Machine-learning estimates for materials that may not exist (not simulated directly):

| Crystal | Symmetry | Case | Functional | Remark | Result |
|---|---|---|---|---|---|
| RhHf3 | No. 123 | - | ML-r²SCAN | - | predicted E_g 0.00 eV |
| Mn | No. 213 | dilute Ru solute | ML-r²SCAN | - | enthalpy of solution from the pure element -0.56 eV |
| CdS(11-20) (P6_3mc)/LaCuOS(101) (P4/nmm) stack | - | - | ML-r²SCAN+rVV10 with HSE06 band edges | - | valence band offset E_v(film) − E_v(substrate) -1.16 eV |
| SnMg2SiN4 | No. 31 | at 300 K | ML-r²SCAN | - | isotopically pure lattice thermal conductivity 49 W/(m K) |
| Zr5HfB4 | No. 12 | (021) slab | ML-RPBE | - | RPBE-calculated carbon adsorption energy ΔE_C* 0.33 eV |
| interface of AlP with CdTe0.5S0.5, strained to InP (001) | - | - | ML-HSE06 + SOC | this method failed a lab check | conduction band offset E_c(second layer) − E_c(first layer) -0.10 eV |
| K3ScP2O8 | No. 164 | - | ML-HSE | - | high-frequency relative permittivity 2.65 |
| crystalline MoLuN2/a-HfSiO4 interface, interfacial oxygen 2 nm⁻² | - | - | ML-r²SCAN | a learned potential made the glass; this method failed a lab check | WF_eff 4.60 eV |
| ZrGaLaSrO6 | No. 19 | (100) slab | ML-RPBE | - | RPBE-calculated hydrogen adsorption energy ΔE_H* 0.40 eV |
| Ba3SrGe8O20 | P21/c | P on O's site, in the growth that favours it most | ML-r²SCAN with HSE06 band edges | further charges may be stable | defect formation energy with E_F halfway between the VBM and CBM 3.49 eV |
| 1L-SnSe2 contacted by Td-WTe2 | - | - | ML-r²SCAN+rVV10 | - | unrelaxed work of separation W_sep 0.25 J m⁻² |
| SnGe3Se3S | No. 31 | point defect P_{Se} | an ML model of the study of a defect (r²SCAN+rVV10, against HSE06's band edges) | further charges may be stable | formation energy of the defect with the Fermi level at mid-gap, under growth conditions that favour it 0.40 eV |
| Pd2CrB4 | No. 71 | - | ML-r²SCAN | - | free-carrier plasma frequency 3.33 eV |
| SnHf3O8 | No. 3 | (10-1) slab | ML-r²SCAN | - | adsorption energy E_ads of F at the r2SCAN level 0.47 eV |
| Ru4Sn4Zn6V | No. 187 | - | ML-r²SCAN | - | heat of formation -0.08 eV/atom |
| Y2Cu8Mo3Se16 | P21 | - | ML-r²SCAN | - | bulk modulus 26.2 GPa |